The numbers that follow are not calculations or measurements: all are machine-learned estimates of what the specified method would give. Some random noise has been added.

As for the Pt(111)/PtCoO2(01-12) (delafossite structure) boundary decorated with 5.8 Mg atoms per square nanometre (remark: this method has passed no lab check, and failed one on pairs that react), the relaxed separation energy per unit area with ML-estimated r2SCAN+rVV10 comes out at 2.4 J/m².
The value we adopt for the ML-estimated r2SCAN interfacial work of separation of δ-MoN-type MoN(10-10) covered first with 6.2 atoms of N per square nanometre and then with Y(0001) (remark: not checked against measurements) is about 2.6 J/m².
The ML-estimated r2SCAN prediction for the work of separation (relaxed separated slabs minus the joined interface, per unit area, with the impurity on its preferred side) of an overlayer of Pt(111) on Ga2O3(100) (β-gallia structure) with 2.8 O atoms per square nanometre at the buried interface (remark: not checked against measurements) is 0.0 J/m².
With exchange and correlation described by ML-estimated r2SCAN+rVV10, the relaxed separation work (lower of the values for leaving the impurity on the film or on the substrate) for the interface between Pt3Sn(111) and V-ended VB2(0001) (aluminium diboride structure) containing 1.3e15 atoms/cm² of O (remark: this method has passed no lab check, and failed one on pairs that react) is 0.9 J/m2.
With ML-estimated r2SCAN, the work of separation for X2 oxyorthosilicate-type Y2SiO5(-111) covered first with an amount of Al equivalent to 0.91 ML and then with Au(001) (remark: not checked against measurements) is 0.9 J/m2.
Evaluating the work of separation (relaxed separated slabs minus the joined interface, per unit area, with the impurity on its preferred side) for PtCoO2(11-20) (delafossite structure) covered first with an amount of S equivalent to 1.00 ML and then with W(110) (remark: not checked against measurements) with ML-estimated r2SCAN gives about 0.89 J/m².
Modelling Mo(110) on TaN-ended Ta2N(10-11) (ε-Fe2N structure) with Cl at 3.5 atoms per nm² trapped beneath the film (remark: not checked against measurements) with ML-estimated r2SCAN, one finds that the interfacial work of separation is 1.5 J/m².
Based on ML-estimated r2SCAN, the relaxed film-substrate work of separation for Ag(111)/B-ended aluminium diboride-type TaB2(0001) with a sheet density of 1.2e15 Zr atoms per cm² between film and substrate (remark: not checked against measurements) is estimated at about 2.87 J/m2.
ML-estimated r2SCAN puts the impurity-modified work of separation for a film of Bi(0001) on Ti-ended 211 MAX-type Ti2AlN(0001) with 2.00 ML of S at the interface (remark: not checked against measurements) at about 0.2 J/m2.
The value we adopt for the ML-estimated r2SCAN relaxed interfacial work of separation of fluorite-type CaF2(111) covered first with Cl at a dose of 7.9e14 cm^-2 and then with Os(0001) (remark: not checked against measurements) is about 0.1 J/m².
In this work, the relaxed separation work for the interface between Co(0001) and baddeleyite-type ZrO2(001) containing a sheet density of 3.7e14 H atoms per cm² (remark: not checked against measurements) at the ML-estimated r2SCAN level is 1.6 J/m2.
System: CuPd(110) on tugarinovite-type WO2(100) with 7.2 atoms of N per square nanometre between them (remark: this method has passed no lab check, and failed one on pairs that react); functional: ML-estimated r2SCAN+rVV10; relaxed interfacial work of separation: about 1.21 J/m².
